Neural-network predictions:

Ta3V2W3 in Immm | ML-r²SCAN | elastic stiffness C12: 176 GPa
LaFeAsMg in P4/nmm | ML-r²SCAN | mass density: 5.55 g/cm^3